Estimated by a model fitted to DFT

Formula, Symmetry, Case, Method, Remark, Result
beta-Ga2O3, C2/m, Mo on Ga's site next to Si on O's site, ML-estimated hybrid DFT (HSE06), shallow levels aren't counted, (+/0) donor level above the valence band 2.96 eV
o-hafnium(IV) oxide, "Pca21, orthorhombic", As incorporated on the O sublattice adjacent to Ta incorporated on the Hf sublattice (As_O–Ta_Hf), surrogate hybrid DFT (HSE06), shallow levels aren't counted, (0/−) acceptor level above the valence band 4.85 eV